# Predictions of a model fitted to DFT for real and hypothetical materials

Q: What does ML-r2SCAN meta-GGA give for AgTaTeO₆ in P-31c, #163?
A: The bulk modulus is 77 GPa.

Q: What does ML-r2SCAN meta-GGA give for the Fe-Cu-Cd compound Fe₃Cu₂Cd₃ in C2, #5?
A: The bulk modulus is 108 GPa.